Machine-learning estimates, not calculations

[ML-estimated r²SCAN] TiSi2 (space group Fddd, orthorhombic), Vac_Ti-mediated Br_Ti diffusion, C54: migration barrier = 3.73 eV
[ML-estimated HSE] HfSiO4 (space group I41/amd), Mo migration by the interstitial mechanism, zircon-type, charge +4: migration barrier = 1.05 eV
[ML-r²SCAN] TiO2 (space group I41/amd, tetragonal), interstitial Zn (Zn_i) diffusion, anatase, 3+ charge state: migration barrier = 1 eV
[estimated r²SCAN] InP (space group F-43m, cubic), interstitial Ru (Ru_i) diffusion, zinc-blende, 1+ charge state: migration barrier = 0.84 eV
[estimated r²SCAN] LiTaO3 (space group R3c, rhombohedral), interstitial Na (Na_i) diffusion, rhombohedral, 1+ charge state: migration barrier = 1.59 eV
[ML-HSE] LaAlO3 (space group R-3c, rhombohedral), interstitial Se (Se_i) diffusion, rhombohedral, neutral charge state: migration barrier = 1.19 eV
[ML-predicted r²SCAN] ZnO (space group P63mc, hexagonal), interstitial C (C_i) diffusion, wurtzite, 2- charge state: migration barrier = 1.44 eV
[ML-predicted r²SCAN] NiSi (space group Pnma), F migration by the interstitial mechanism, orthorhombic: migration barrier = 0.56 eV
[ML-predicted r²SCAN] Al2O3 (space group C2/m, monoclinic), interstitial Ta (Ta_i) diffusion, θ-phase, 5+ charge state: migration barrier = 2.37 eV
[ML-predicted HSE] HfZrO4 (space group Pc, monoclinic), interstitial As (As_i) diffusion, ordered ferroelectric, 3+ charge state: migration barrier = 2.19 eV
[ML-estimated r²SCAN] InGaAs2 (space group P-4m2, tetragonal), interstitial Si (Si_i) diffusion, ordered zinc-blende, neutral charge state: migration barrier = 0.6 eV
[ML-estimated r²SCAN] Si (space group Fd-3m, cubic), Vac_Si-mediated Ga_Si diffusion, diamond-cubic, 2- charge state: migration barrier = 1.15 eV
[ML-predicted r²SCAN] Sc2O3 (space group Ia-3, cubic), interstitial Mn (Mn_i) diffusion, bixbyite, 2+ charge state: migration barrier = 1.05 eV
[ML-predicted r²SCAN] AlN (space group P63mc, hexagonal), interstitial Ta (Ta_i) diffusion, wurtzite, 5+ charge state: migration barrier = 2.33 eV
[estimated r²SCAN] SiC (space group F-43m, cubic), interstitial Sc (Sc_i) diffusion, 3C, 1+ charge state: migration barrier = 1.91 eV
[ML-r²SCAN] C (space group Fd-3m), Mo migration by the interstitial mechanism, diamond-cubic, charge +1: migration barrier = 2.8 eV
[ML-estimated HSE] HfO2 (space group P21/c, monoclinic), interstitial N (N_i) diffusion, monoclinic, 1- charge state: migration barrier = 1.98 eV
[ML-estimated r²SCAN] Ga2O3 (space group C2/m, monoclinic), interstitial Au (Au_i) diffusion, β-phase, 1- charge state: migration barrier = 0.81 eV
[ML-estimated r²SCAN] CaF2 (space group Fm-3m), As migration by the interstitial mechanism, fluorite-type, charge +3: migration barrier = 1.95 eV
[estimated r²SCAN] SnO2 (space group P42/mnm, tetragonal), interstitial Cr (Cr_i) diffusion, rutile, 2+ charge state: migration barrier = 0.83 eV
[estimated HSE] GaP (space group F-43m, cubic), interstitial Sb (Sb_i) diffusion, zinc-blende, 1- charge state: migration barrier = 0.89 eV
[ML-r²SCAN] Ge (space group Fd-3m), Ta migration by the interstitial mechanism, diamond-cubic, charge +1: migration barrier = 1.56 eV
[ML-HSE] CdTe (space group F-43m), Ta migration by the interstitial mechanism, zinc-blende, charge 0: migration barrier = 1.15 eV
[ML-predicted HSE] Si3N4 (space group P63/m), Fe migration by the interstitial mechanism, β-phase, charge +3: migration barrier = 0.38 eV